- KAg2FeV2Se8 [Pca21, orthorhombic]: ML-r2SCAN+U and HSE06 refractive index 2.82
- LaRhGeO5 [C2221], at 300 K: ML-r²SCAN 100 × κC/(κP + κC) 5.2